Estimates, from a fitted model

Columns: ML-estimated room-temperature thermal conductivity [W/(m K)]; ML-estimated incompressibility [gigapascals]; ML-estimated shear modulus [GPa]
Ca2SiTe4: 1.03, 30, 14
R3m Al0.37B0.63O: 19.8, 140, 80
BrLiO3: 1.43, 30, 19
Cu1.004Mg0.982Ho0.011Mn0.0024Co0.0006Si2O6: 5.0, 110, 66
BiKZn: 2.11, 26, 15
B3EuO10Sr4: 2.45, 90, 41
Cu0.75Ag0.2Cr0.1In0.9Te2: 1.53, 41, 17
Al2Hg5S8: 0.73, 42, 17
I3N: 1.11, 8, 5.3
Ni8.792Mn0.75O0.442Sn3.016: 16.0, 160, 59
BrCl5: 0.97, 6.7, 4.1
I4_1/amd O4RuSi: 12.7, 190, 90
BeInPSe5: 1.48, 33, 17
P2_13 Ag9AlSe6: 0.254, 52, 13
GaGeS3: 2.54, 40, 20
Cl2K4O: 1.40, 19, 10
CdMg3N2O: 5.3, 120, 75
Se3Sr: 1.16, 37, 22
I-42m GeIn2MgSb4: 3.68, 48, 20
AgCr0.01Ga0.99O2: 6.2, 170, 50
P6_3mc In0.8Ga0.2N: 30.3, 140, 65
S12Si3Y4: 1.85, 54, 26
Br8OSbTa: 0.53, 10, 6.0
B2Ge2HgO8: 3.55, 90, 45